Machine-learning estimates for materials that may not exist (not simulated directly)

tetragonal MgGa2Se4 in P-42m by ML-r2SCAN meta-GGA => electronic permittivity by r2SCAN 6.00
P21 HfZrO4(001) [ferroelectric hafnia (100)] on I-42d CdSnAs2(101) by ML-r2SCAN+rVV10 (remark: this method failed a lab check) => work of separation 0.56 J/m²
amorphous Y0.8Tm0.2O1.5 on GaN by ML-r2SCAN with hybrid band edges (remark: a learned potential made the glass; this method failed a lab check; 4f levels left out) => electron barrier 1.33 eV
Cu2Nb3TeS6 in Amm2 by ML-r2SCAN meta-GGA => predicted band gap 0.00 eV
hexagonal AuSn(10-11) grown on W5Si3-type V5Si3(101), lattice match 2 by ML-r2SCAN+rVV10 (remark: this method failed a lab check) => work of separation 2.84 J/m²
Co in Pm-3n, (100) surface by ML-r2SCAN meta-GGA => adsorption energy of H by r2SCAN -0.55 eV
tetragonal Sc3MgY2(001) surface in P4/mmm by ML-r2SCAN meta-GGA => surface energy 1.00 J/m2
SnO monolayer/Sn(100) by ML-r2SCAN+rVV10 => unrelaxed work of separation 0.36 J/m²
triclinic SrRuOF4 in P-1 by ML-r2SCAN meta-GGA => energy of formation -2.68 eV/atom
NaC7Bi3 in P6/m, (10-10) surface by ML-vdW-DF3-opt2 => work function 3.61 eV
crystalline Ta3TiN4/amorphous HfSiO4 by ML-r2SCAN meta-GGA (remark: a learned potential made the glass) => unrelaxed work of separation 0.62 J/m²
film of tetragonal Zr3GeO8(101) on cubic SnTe(100) by ML-r2SCAN+rVV10 with HSE06 band edges => valence offset (film less substrate) -4.17 eV
interface of BiGaO3 with KTaO3 (substrate: PrScO3(001)) by an ML model of a dielectric-dependent hybrid+SOC (remark: this method failed a lab check) => hole barrier from the first layer into the second 0.77 eV
SnSe2 monolayer/VSe2 by ML-r2SCAN+rVV10 with HSE06 band edges (remark: this method failed a lab check) => electron barrier 0.26 eV
TaV/amorphous Al2O3 by ML-r2SCAN meta-GGA (remark: a learned potential made the glass) => unrelaxed work of separation 3.13 J/m²
HfOSe in P4/nmm, Se on O's site, in the growth that favours it most by ML-r2SCAN with HSE06 band edges (remark: further charges may be stable) => formation energy with Fermi level in mid gap 3.03 eV